Surrogate-model predictions (not simulated directly).

crystal, symmetry, theory, long-wavelength birefringence
Cs2RbAs, #194, ML-r2SCAN+rVV10 shifted to the HSE06 gap, 0.16